Surrogate-model predictions

crystal & method & remark & work of separation [J/m²] \\
\hline
F-43m InSb(110) on P4/nmm SmSF(001) & ML-estimated r2SCAN+rVV10 & - & 0.34 \\
Ag (100) grown on In$_{6}$S$_{7}$ (001) & ML-estimated r2SCAN+rVV10 & this method failed a lab check: work of separation & 0.95 \\
ScB$_{2}$ (11$\bar{2}$0) grown on NaN$_{3}$ (01$\bar{1}$2) & ML-estimated r2SCAN+rVV10 & this method failed a lab check: work of separation & 1.24 \\
RbDyO$_{2}$ (0001) grown on InGaO$_{3}$ (10$\bar{1}$0) & ML-estimated r2SCAN+rVV10 & - & 0.74 \\
YB$_{2}$ (10$\bar{1}$1) grown on NiAs (10$\bar{1}$0) & ML-estimated r2SCAN+rVV10 & - & 2.01 \\
Ru (0001) on top of MgF$_{2}$ (101) & ML-estimated r2SCAN+rVV10 & this method failed a lab check: a work of adhesion's change between two substrates & 0.71 \\
AlAs (110) grown on GdScO$_{3}$ (001) & ML-estimated r2SCAN+rVV10 & - & 2.04 \\
YbIn (110) grown on La$_{4}$Ti$_{3}$O$_{12}$ (10$\bar{1}$4) & ML-estimated r2SCAN+rVV10 & this method failed a lab check: work of separation & 1.52 \\
Co$_{2}$FeAl (110) grown on Lu$_{2}$Ti$_{2}$O$_{7}$ (110) & ML-estimated r2SCAN+rVV10 & this method failed a lab check: work of separation & 1 \\
Fm-3m Ag(111) on Fd-3m ScNi2(100) & ML-estimated r2SCAN+rVV10 & - & 2.68 \\
La (111) on top of NaTaO$_{3}$ (001) & ML-estimated r2SCAN+rVV10 & this method failed a lab check: a work of adhesion's change between two substrates & 1.52 \\
InTaO$_{4}$ (110) grown on ferroelectric orthorhombic HfO$_{2}$ (110) & ML-estimated r2SCAN+rVV10 & - & 3.5 \\
HfIr$_{3}$ (111) grown on K$_{2}$SiF$_{6}$ (111) & ML-estimated r2SCAN+rVV10 & this method failed a lab check: work of separation & 0.6 \\
NiSi$_{3}$P$_{4}$ (101) grown on ZnO (11$\bar{2}$0) & ML-estimated r2SCAN+rVV10 & - & 1.4 \\
4H SiC (0001)A grown on hexagonal GaN (0001)B & ML-estimated r2SCAN+rVV10 & - & 6.49 \\
PtSn (10$\bar{1}$1) grown on HfSiO$_{4}$ (100) & ML-estimated r2SCAN+rVV10 & this method failed a lab check: work of separation & 0.77 \\